Estimated by a model fitted to DFT

Task: estimate the ML-predicted HSE06 result for the Be_Si-Ni_Si pair in 3C-SiC (remark: shallow levels aren't counted).
Answer: energy of the -2/-3 transition above the valence band top 2.08 eV

Q: What does surrogate r2SCAN give for Au on interstitial sites [+2] in HfO2 (polar orthorhombic)?
A: The long-range migration barrier is 1.78 eV.

Task: estimate the estimated r2SCAN result for the +1 state of Mn_int in wurtzite GaN.
Answer: energy barrier for diffusion (excluding formation) 1.22 eV

Q: What does estimated HSE06 give for B on Y's site next to interstitial Na in C-type Y2O3?
A: The binding energy evaluated at mid-gap is 0.72 eV.

Task: estimate the surrogate HSE06 result for a single O vacancy with one Na atom in an interstitial position as its nearest neighbour in β-Ga2O3 (remark: shallow levels aren't counted).
Answer: E(+3/+1) − E_VBM 2.4 eV

Task: estimate the ML-estimated r2SCAN result for Hf interstitial [+2] in Si (diamond-cubic).
Answer: migration enthalpy 1.99 eV

Task: estimate the ML-HSE06 result for a single Mn interstitial directly beside one Co atom in an interstitial position in α-Al2O3.
Answer: association energy for Co_i(+1) + Mn_i(0) → Co_i–Mn_i(+1) 0.75 eV